These calculated values have been blurred a little, so none is exact

3C-SiC (F-43m), B on C's site next to a vacancy of C by approximate HSE06 => E_b ((B_C–V_C)′ formed from B_C′ + V_C^×, energy cost of separating the pair) 0.59 eV